These calculated values have been blurred a little, so none is exact.

The table lists the approximate r2SCAN+rVV10 with HSE06 band edges p-type Schottky barrier for trigonal CaCd₂As₂(0001) contacted by bcc Mo(111) (remark: this method failed a lab check: a barrier's change between two metals on one substrate) as about 0.3 eV.
Turning to Ba in the Al matrix (T = 450 K), the approximate r2SCAN ΔE_seg (deepest site) amounts to about -3.6 eV.
Approximate r2SCAN predicts the migration barrier in all three dimensions for Zn diffusing interstitially in zincblende BN (F4̄3m, neutral charge state) (remark: At the highest saddle the closed shell isn't the lowest electronic state) to be about 4.14 eV.
The band offset VBM(CdPSe₃) − VBM(HfS₂) obtained with approximate r2SCAN+rVV10 with HSE06 band edges for a bilayer with HfS₂ on top of CdPSe₃ (remark: this method failed a lab check: barrier for holes) is 0.7 eV.
The approximate r2SCAN+rVV10 number for the separation work of a bcc V(110)/tetragonal Pr₂O₂Te(103) stack (remark: this method failed a lab check: work of separation) is about 2.15 J/m2.
The approximate HSE06 value of the trap level Et − Ev (0/-1) for Va_W–O_Se in 2H-WSe₂ is 0.49 eV.
As for Sb for Si in plane 1 (site 2, with 2 Ti and 2 Si as neighbours) at a contact of amorphous Ti0.50Si0.50 on Si, sample 10, the ΔΦBn with approximate HSE06 (VASP, unrelaxed, k points: 2, spin orbit: False) comes out at about -0.33 eV.
The approximate r2SCAN result for the ΔE_seg (bulk Si → interface) of Al replacing Ge or Si at the interface between Si₀.₇₅Ge₀.₂₅ and the Si(001) substrate (0.84×10¹⁴/cm²) (remark: the alloy is an ordered stand-in) is -0.13 eV.
Approximate r2SCAN predicts the solute–vacancy binding energy Eb (Eb > 0 for attraction) for diffusion of the Pt_Nb-Va_Nb complex in bcc Nb (Im3̄m) to be about 0.28 eV.
For Nb on Zr's site next to interstitial H in monoclinic ZrO2 (P21/c), the E_bind (energy released on pairing) for neutral defects expected from approximate HSE06 is 1.1 eV.
The value we adopt for the approximate HSE06 trap level Et − Ev (+2/0) of Zr on Al's site next to interstitial H in α-Al2O3 (R-3c) is about 3.7 eV.
The approximate r2SCAN+rVV10 number for the separation work of a β-Mo₂N(001)/spinel ZnCr₂O₄(100) stack (remark: this method failed a lab check: work of separation) is 2.19 J/m2.
Based on approximate r2SCAN, the energy of segregation to the interface from within Al₀.₅Ga₀.₅As for Ge_Al or Ge_Ga at the Al₀.₅Ga₀.₅As/GaAs(001) interface (1.56×10¹⁴/cm²) is estimated at about 0.0 eV.
When diffusion of the Se_Si-Va_Si complex in 3C-SiC (F4̄3m, 1+ charge state, unpaired electrons: 1) is treated with approximate r2SCAN, the highest transition state energy for dopant hopping is about 5.4 eV.
